Estimates for ideal, clean interfaces

surrogate r²SCAN+rVV10 run on Pd(001) on Sr-ended SrMoO3(001) (cubic perovskite structure) (remark: this method has passed no lab check, and failed one on pairs that react) finished: work of separation (WoS) = 1.72 J/m^2
surrogate r²SCAN+rVV10 run on W2B(101) [I4/mcm]/YGe(111) [Cmcm] junction finished: work of interfacial separation = 3.39 J/m^2
surrogate r²SCAN+rVV10 run on Mo3Te4(01-12) [R-3]/Pb3O4(100) [Pbam] junction (remark: this method failed a lab check: work of separation) finished: work of interfacial separation = 0.45 J/m^2
surrogate r²SCAN+rVV10 run on TaN(100) [Fm-3m]/Ni3N(11-21) [P6322] junction finished: work of interfacial separation = 3.39 J/m^2
surrogate r²SCAN+rVV10 run on film of Sr(001) on Ti-terminated Ti2SnC(0001) (211 MAX structure) (remark: this method has passed no lab check, and failed one on pairs that react) finished: work of separation (WoS) = 1.61 J/m^2
surrogate r²SCAN+rVV10 run on V5Si3(100) [I4/mcm]/Ti3AlN(100) [Pm-3m] junction finished: work of interfacial separation = 3.6 J/m^2
surrogate r²SCAN+rVV10 run on ZrCoBi(110) [F-43m]/GaO2H(100) [Pnma] junction finished: work of interfacial separation = 0.7 J/m^2
surrogate r²SCAN+rVV10 run on HfB2(10-11) [P6/mmm]/MgF2(110) [P42/mnm] junction (remark: this method failed a lab check: work of separation) finished: work of interfacial separation = 0.65 J/m^2